Surrogate-model predictions

[estimated r2SCAN+rVV10] LaH₂ (110) grown on Mg (10-11): interface separation energy = 1.08 J/m²
[estimated r2SCAN+rVV10] ZrN (100) grown on PdTe (10-10): interface separation energy = 1.35 J/m²
[estimated r2SCAN+rVV10] BaI₂ (001) grown on Na₂PtO₂ (011): interface separation energy = 0.4 J/m²
[estimated r2SCAN+rVV10] LaZn (100) grown on LaFeO₃ (100) (remark: this method failed a lab check: work of separation): interface separation energy = 2.18 J/m²
[estimated r2SCAN+rVV10] ScSi (001) grown on BAs (110) (remark: this method failed a lab check: work of separation): interface separation energy = 1.74 J/m²
[estimated r2SCAN+rVV10] Fm-3m Ag(111) on Cmce LaOS(110) (remark: this method failed a lab check: work of separation): interface separation energy = 0.76 J/m²
[estimated r2SCAN+rVV10] P4/mbm V3B2(100) on Fd-3m Fe3O4(100): interface separation energy = 4.28 J/m²
[estimated r2SCAN+rVV10] P4/mmm CuAu(001) on R-3m Bi3Se4(0001): interface separation energy = 1.6 J/m²
[estimated r2SCAN+rVV10] Pm-3m MgAu(110) on R-3c Ni3C(11-23): interface separation energy = 2.85 J/m²
[estimated r2SCAN+rVV10] P6/mmm ZrB2(11-20) on P21/c La2Si2O7(001) (remark: this method failed a lab check: work of separation): interface separation energy = 1.62 J/m²
[estimated r2SCAN+rVV10] Ni (001)/Ta₂O₅ (110) (remark: this method failed a lab check: a work of adhesion's change between two substrates): work of interfacial separation per unit area = 1.47 J/m²
[estimated r2SCAN+rVV10] Zr₉S₂ (001) grown on Na (100): interface separation energy = 1.18 J/m²
[estimated r2SCAN+rVV10] TbHg (100) grown on ZrN (100): interface separation energy = 2.3 J/m²
[estimated r2SCAN+rVV10] Ca₂Sn (100) grown on ScNbO₄ (010): interface separation energy = 1.13 J/m²
[estimated r2SCAN+rVV10] In (101) grown on SmSI (0001) (remark: this method failed a lab check: work of separation): interface separation energy = 0.25 J/m²
[estimated r2SCAN+rVV10] CaF₂ (111) grown on Li₂Te (111): interface separation energy = 0.44 J/m²